Predictions of a model fitted to DFT for known or invented materials (not simulated directly):

ML-r2SCAN gives the thallium lanthanum indium iodide TlLaIn₄I₈ (No. 82) a r2SCAN-calculated ε_inf of 6.18.
ML-r2SCAN predicts that the barium calcium aluminum oxide Ba₂CaAl₆O₁₂ (No. 107) has a high-frequency relative permittivity of 2.91.
ML-r2SCAN gives the iron phosphide FeP₄ (No. 2) a r2SCAN-calculated ε_inf of 16.4.
ML-HSE06 predicts that the potassium bismuth fluoride K₂BiF₅ (No. 62) has a high-frequency relative permittivity of 2.32.